Surrogate-model predictions

- monoclinic hafnium oxide (space group No. 14), B_Hf-Na_i pair: estimated HSE06 hybrid DFT pair binding energy (neutral defects, isolated defects minus complex) 5.93 eV